Properties predicted by machine learning.

Formula  Space group  Functional  Predicted band gap [eV]
CaNb2O4  Cmcm  ML-r²SCAN+U  0.0
Ca2MgWO6  I4/m  ML-r2SCAN meta-GGA  3.7